Predictions of a model fitted to DFT for materials that may not exist (not first-principles results):

Interstitial carbon (C<sub>i</sub>) in SnC [P6<sub>3</sub>mc, No. 186] (under the most favorable growth conditions for the defect) was studied in ML-r²SCAN with HSE06 band edges (remark: further charges may be stable), where its energy of formation for net charge 0 with the electron chemical potential at the VBM equals 4.68 eV. Interstitial selenium (Se<sub>i</sub>) in Zn<sub>4</sub>Se<sub>3</sub>S [Pmn2<sub>1</sub>, No. 31] (under the most favorable growth conditions for the defect) was studied in ML-r²SCAN+rVV10 with HSE06 band edges (remark: further charges may be stable), where its energy of formation for net charge +2 with the electron chemical potential at the VBM equals 1.65 eV. NaBiSnS3 [P21/m] was studied in ML-r²SCAN+rVV10 shifted to the HSE06 gap, where its birefringence (λ = 589 nm) equals 0.70. Lu<sub>6</sub>WO<sub>12</sub> [R-3, No. 148] was studied in ML-DFT (r2SCAN), where its C12 equals 125 GPa. ZnCu<sub>8</sub>Ni<sub>3</sub>Te<sub>3</sub>Se<sub>9</sub> [P-4m2, No. 115] was studied in ML-DFT (r2SCAN), where its largest local spin moment inside an integration sphere equals 0.65 μ_B. Mg<sub>2</sub>AgAlO<sub>4</sub> [P4/mmm, No. 123] was studied in ML-DFT (r2SCAN), where its E<sub>bind</sub> of the hole polaron equals 224 meV. Within ML-hybrid DFT (HSE06), the (001) facet of NaScHfSe<sub>4</sub> [P2<sub>1</sub>/m, No. 11] (from the bulk band edges) is found to have an EA of 1.97 eV. monoclinic Bi2NiRuO6 (bismuth nickel ruthenium oxide) [C2/c, monoclinic] was studied in ML-r²SCAN+U, where its minimum lattice thermal conductivity equals 1.01 W/(m K). CsAlTh<sub>2</sub>N<sub>4</sub> [C2/c, No. 15] was studied in ML-r²SCAN+rVV10, where its predicted E<sub>g</sub> (direct) equals 2.22 eV. Within ML-r²SCAN shifted to the HSE06 gap, Ca<sub>3</sub>Pu<sub>2</sub>ThN<sub>6</sub> [C2/m, No. 12] is found to have a photovoltaic efficiency limit of a 0.5 μm film from direct optical transitions of 30.3 %. Ta4Ti12Si4AgMo3 [I422] was studied in ML-DFT (r2SCAN), where its R at λ = 550 nm equals 55.0 %. TaNb<sub>2</sub>Se<sub>2</sub>Te<sub>4</sub> [P3m1, No. 156] was studied in ML-r²SCAN+rVV10, where its density of states at the Fermi level with spin-orbit coupling equals 0.447 per eV per atom. Al<sub>8</sub>Cr<sub>3</sub>Co<sub>5</sub>Cu [Cmme, No. 67] was studied in ML-DFT (r2SCAN), where its atomization energy per atom with SOC equals 4.21 eV/atom. Within ML-r²SCAN+rVV10 shifted to the HSE06 gap, Li<sub>2</sub>Pb(OH)<sub>6</sub> [R-3, No. 148] is found to have an ordinary refractive index at 589 nm of 1.78. AlGe<sub>8</sub>As [R3m, No. 160] (at 300 kelvin) was studied in ML-DFT (r2SCAN), where its upper cut-off frequency enclosing 90% of the integrated spectral thermal conductivity κ(ω) equals 120 1/cm. Within ML-DFT (r2SCAN), Al<sub>5</sub>CuZn<sub>4</sub> [P4/mmm, No. 123] is found to have a bulk modulus of elasticity of 94 GPa.